Neural-network predictions for known or invented materials:

intermetallic Sr8CaGa3Pd in #12 was studied in ML-r2SCAN meta-GGA, where its ε′(633 nm) equals -6.2.